tellurium dioxide (110) (P4_12_12)/tin tungstate (010) (Pnna) stack by ML-r2SCAN+rVV10 with HSE06 band edges => valence band lineup (TeO2 measured from SnWO4) -1.03 eV
LaCuO2(01-12) (R-3m)/lanthanum oxide (0001) (P-3m1) stack by ML-r2SCAN+rVV10 with HSE06 band edges => valence band lineup (LaCuO2 measured from La2O3) 0.85 eV
gallium antimonide (110) (F-43m)/lanthanum tantalate (001) (P2_1/c) stack, fit 2 by ML-r2SCAN+rVV10 with HSE06 band edges => valence band lineup (GaSb measured from LaTaO4) 3.69 eV
zinc selenide (110) (F-43m)/YCuS2(100) (Pnma) stack by ML-r2SCAN+rVV10 with HSE06 band edges => valence band lineup (ZnSe measured from YCuS2) 0.18 eV
barium sulfide (100) (Fm-3m)/zinc sulfide (110) (F-43m) stack by ML-r2SCAN+rVV10 with HSE06 band edges => valence band lineup (BaS measured from ZnS) 0.15 eV
P31c Si3N4(10-10) on Ia-3 In2O3(100) by ML-r2SCAN+rVV10 with HSE06 band edges => valence band lineup (Si3N4 measured from In2O3) 1.31 eV
R-3m NaTlO2(10-14) on R-3m NaRhO2(0001) by ML-r2SCAN+rVV10 with HSE06 band edges => valence band lineup (NaTlO2 measured from NaRhO2) -1.11 eV
Zr3GeO8(001) (I-42m)/rubidium hydride (110) (Fm-3m) stack by ML-r2SCAN+rVV10 with HSE06 band edges => valence band lineup (Zr3GeO8 measured from RbH) -2.17 eV
CaGa2As2(11-20) (R-3m)/alumina(0001) (R-3c) stack by ML-r2SCAN+rVV10 with HSE06 band edges => valence band lineup (CaGa2As2 measured from Al2O3) 5.12 eV
yttrium oxyfluoride (0001) (R-3m)/gallium antimonide (110) (F-43m) stack by ML-r2SCAN+rVV10 with HSE06 band edges => valence band lineup (YOF measured from GaSb) -3.64 eV
magnesium germanium nitride (010) (Pna2_1)/gadolinium tantalate (001) (P2/c) stack by ML-r2SCAN+rVV10 with HSE06 band edges (remark: 4f levels left out) => valence band lineup (MgGeN2 measured from GdTaO4) 0.97 eV
RuGe(100) (P2_13)/thorium(IV) nitride (0001) (R-3m) stack by ML-r2SCAN+rVV10 with HSE06 band edges => valence band lineup (RuGe measured from Th3N4) 0.74 eV
LaAsTe(001) (Pnma)/CaZnF4(001) (I4_1/a) stack by ML-r2SCAN+rVV10 with HSE06 band edges => valence band lineup (LaAsTe measured from CaZnF4) 6.30 eV
GST(0001) (P-3m1)/SrMg2As2(0001) (P-3m1) stack by ML-r2SCAN+rVV10 with HSE06 band edges => valence band lineup (Ge2Sb2Te5 measured from SrMg2As2) -0.22 eV
strontium chloride (111) (Fm-3m)/zinc germanium phosphide (110) (I-42d) stack by ML-r2SCAN+rVV10 with HSE06 band edges => valence band lineup (SrCl2 measured from ZnGeP2) -3.05 eV
manganese telluride (0001) (P6_3/mmc)/GST124(0001) (R-3m) stack by ML-r2SCAN+rVV10 with HSE06 band edges => valence band lineup (MnTe measured from GeSb2Te4) -0.77 eV
magnesium fluoride (100) (P4_2/mnm)/lanthanum fluoride selenide (10-10) (P6_3/mmc) stack by ML-r2SCAN+rVV10 with HSE06 band edges => valence band lineup (MgF2 measured from LaSeF) -5.14 eV
dicalcium germanide (100) (Pnma)/strontium titanate (100) (Pm-3m) stack by ML-r2SCAN+rVV10 with HSE06 band edges => valence band lineup (Ca2Ge measured from SrTiO3) 3.34 eV
I41/amd LuPO4(100) on P-3m1 CaI2(0001) by ML-r2SCAN+rVV10 with HSE06 band edges => valence band lineup (LuPO4 measured from CaI2) -2.02 eV
hafnium oxide (001) (P4_2/nmc)/gallium nitride (110) (F-43m) stack by ML-r2SCAN+rVV10 with HSE06 band edges => valence band lineup (HfO2 measured from GaN) -1.80 eV
ZrGeTe4(010) (Cmc2_1)/gallium arsenide (110) (F-43m) stack by ML-r2SCAN+rVV10 with HSE06 band edges => valence band lineup (ZrGeTe4 measured from GaAs) 0.20 eV
strontium fluoride (110) (Fm-3m)/zinc telluride (100) (F-43m) stack by ML-r2SCAN+rVV10 with HSE06 band edges => valence band lineup (SrF2 measured from ZnTe) -5.39 eV
Ca4Sb2O(001) (I4/mmm)/ceria(111) (Fm-3m) stack by ML-r2SCAN+rVV10 with HSE06 band edges => valence band lineup (Ca4Sb2O measured from CeO2) 2.92 eV
rubidium telluride (111) (Fm-3m)/AlGaAs2(100) (P-4m2) [zincblende (110)] stack by ML-r2SCAN+rVV10 with HSE06 band edges => valence band lineup (Rb2Te measured from AlGaAs2) 0.77 eV
MgB9N(10-11) (R-3m)/dysprosium oxide (110) (Ia-3) stack by ML-r2SCAN+rVV10 with HSE06 band edges (remark: 4f levels left out) => valence band lineup (MgB9N measured from Dy2O3) 2.75 eV
AgScO2(0001) (R-3m)/Ho2O2Se(0001) (P-3m1) stack by ML-r2SCAN+rVV10 with HSE06 band edges (remark: 4f levels left out) => valence band lineup (AgScO2 measured from Ho2O2Se) 0.53 eV
calcium molybdate (001) (I4_1/a)/K2HgO2(001) (I4/mmm) stack, fit 2 by ML-r2SCAN+rVV10 with HSE06 band edges => valence band lineup (CaMoO4 measured from K2HgO2) -2.66 eV
mercuric iodide (001) (P4_2/nmc)/Ga4GeO8(20-1) (C2/m) stack by ML-r2SCAN+rVV10 with HSE06 band edges => valence band lineup (HgI2 measured from Ga4GeO8) 3.61 eV
yttrium fluoride (010) (Pnma)/silicon(110) (Fd-3m) stack by ML-r2SCAN+rVV10 with HSE06 band edges => valence band lineup (YF3 measured from Si) -6.47 eV
gallium selenide (0001) (P6_3/mmc)/copper gallium diselenide (103) (I-42d) stack by ML-r2SCAN+rVV10 with HSE06 band edges => valence band lineup (GaSe measured from CuGaSe2) 0.11 eV
zinc orthostannate (101) (Imma) [spinel (111)]/tantalum oxynitride (100) (P2_1/c) stack by ML-r2SCAN+rVV10 with HSE06 band edges => valence band lineup (Zn2SnO4 measured from TaON) 0.85 eV
RbLuO2(10-14) (R-3m)/tellurium(10-10) (P3_121) stack by ML-r2SCAN+rVV10 with HSE06 band edges => valence band lineup (RbLuO2 measured from Te) -1.38 eV